tetragonal K₂SeI₂Br₄ (space group I4/m, #87) by ML-HSE06 → predicted band gap 1.95 eV
K6NbTlAs4 (space group Pnma) by ML-HSE06 → predicted band gap 1.77 eV